Machine-learning estimates, not calculations

compound & functional & remark & work of separation [J/m²] \\
\hline
Li(110) on YVO4(110) (zircon structure) & estimated r²SCAN+rVV10 & this method failed a lab check: a work of adhesion's change between two substrates & 1.3 \\
tetragonal AgInSe$_2$ (110) on a cuprite Cu$_2$O (110) substrate & estimated r²SCAN+rVV10 & - & 1.16 \\
hexagonal C (0001) on an orthorhombic OsAs$_2$ (010) substrate & estimated r²SCAN+rVV10 & this method failed a lab check: work of separation & 0.38 \\
Fm-3m ZrB12(100) on P63/mmc Pm(0001) & estimated r²SCAN+rVV10 & - & 3.55 \\
orthorhombic perovskite SrNbO$_3$ (010) on a zinc-blende BN (100) substrate & estimated r²SCAN+rVV10 & this method failed a lab check: work of separation & 2.39 \\
Pnma Co2Si(100) on P42/nmc ZrO2(100) & estimated r²SCAN+rVV10 & this method failed a lab check: work of separation & 2.01 \\
hexagonal Ta$_4$AlC$_3$ (0001) on a rutile-type RuO$_2$ (110) substrate & estimated r²SCAN+rVV10 & - & 4.61 \\
face-centered cubic Al (100) on a Pu2C3-type Y$_2$C$_3$ (110) substrate & estimated r²SCAN+rVV10 & - & 2.01 \\
Pd (111) coating on Ta-terminated TaN (0001) (ε-TaN structure) & estimated r²SCAN+rVV10 & this method has passed no lab check, and failed one on pairs that react & 5.67 \\
Zn(0001) on SrHfO3(001) (orthorhombic perovskite structure) & estimated r²SCAN+rVV10 & this method failed a lab check: a work of adhesion's change between two substrates & 0.83 \\
tetragonal CuAu (001) on a rhombohedral RbHoO$_2$ (0001) substrate & estimated r²SCAN+rVV10 & this method failed a lab check: work of separation & 0.5 \\
tetragonal TiAl$_3$ (101) on a body-centered cubic Na (110) substrate & estimated r²SCAN+rVV10 & - & 1.27 \\
tetragonal CuAl$_2$ (211) on a tetragonal Ba$_3$In$_2$O$_6$ (001) substrate & estimated r²SCAN+rVV10 & this method failed a lab check: work of separation & 1.85 \\
hexagonal Zr (10$\bar{1}$0) on an orthorhombic MoGe$_2$ (100) substrate & estimated r²SCAN+rVV10 & - & 3.67 \\
cubic TiN (100) on a hexagonal Y$_5$Ge$_3$ (10$\bar{1}$0) substrate & estimated r²SCAN+rVV10 & - & 1.67 \\
Ir (111) coating on LiF (001) (rock salt type) & estimated r²SCAN+rVV10 & this method failed a lab check: a work of adhesion's change between two substrates & 0.47 \\
face-centered cubic Al (100) on a MoSi2-type OsAl$_2$ (001) substrate & estimated r²SCAN+rVV10 & this method failed a lab check: work of separation & 2.13 \\
Tl (0001) coating on Nb$_2$C (0001) (anti-CdI2 type) & estimated r²SCAN+rVV10 & this method has passed no lab check, and failed one on pairs that react & 2.35 \\
tetragonal Sn (101) on an orthorhombic Pb$_3$O$_4$ (110) substrate & estimated r²SCAN+rVV10 & this method failed a lab check: work of separation & 0.73 \\
P63/mmc V2AlC(0001) on Pm-3m RuAl(111) & estimated r²SCAN+rVV10 & - & 5.43 \\
cubic Ba$_3$SnO (110) on a hexagonal close-packed Lu (0001) substrate & estimated r²SCAN+rVV10 & - & 1.06 \\
full-Heusler Co$_2$FeAl (110) on an orthorhombic Ni$_3$B (010) substrate & estimated r²SCAN+rVV10 & - & 4.41 \\
cubic Rb$_2$S (110) on an orthorhombic perovskite NdRhO$_3$ (100) substrate & estimated r²SCAN+rVV10 & - & 1.32 \\
rhombohedral RbNdS$_2$ (10$\bar{1}$4) on a ferroelectric orthorhombic HfO$_2$ (110) substrate & estimated r²SCAN+rVV10 & - & 1.08 \\